Estimates, from a fitted model

For each compound: ML-estimated transverse sound velocity [km·s⁻¹]; ML-estimated thermal conductivity [W/(cm K)]; ML-estimated highest phonon frequency [cm⁻¹]
KGeI3, 1.3 0.00464 170
IrSnTe3, 1.7 0.0180 200
K8Zn11.2Na6.8Sb28, 1.7 0.0100 200
Tl2HgSiSe4, 1.2 0.00329 430
Ti2YIn, 2.6 0.130 240
Ca3Sc2(GeS4)3, 2.9 0.0177 440
Li0.96Ag0.04Br (Fm-3m), 2.0 0.0124 180
Zn3Al2Si3Se12 (Ia-3d), 2.3 0.0129 470
Sc2SB, 4.7 0.239 580
Hf6CuBi2, 2.1 0.107 200
ZrTi2Ni4As4, 3.0 0.0313 330
Pr3Y13O24, 3.5 0.0452 610
Sb2ZnGe, 2.3 0.074 240
Ag2Te0.9Se0.1, 1.2 0.00250 180
Mo2ZnN, 3.3 0.173 590
Ba0.92Pd4Sb9.13Ge2.87 (Im-3), 2.1 0.066 210
NaCa3RuO6, 3.8 0.0296 680
Pd0.08Pt0.92, 1.8 0.62 200
K8Mn16.2Pt1.8Sb28 (Pm-3n), 1.8 0.0317 220
Dy2Ti2Te7, 1.9 0.0146 240
BaCo0.55Ni1.45P2, 2.8 0.160 360
Pr2Pt2O7, 2.9 0.0498 650
Ca2.99Mg0.01Sc1.91Al0.09Si3O12, 5.0 0.058 970
ZnTiCo2Sb2, 2.7 0.107 280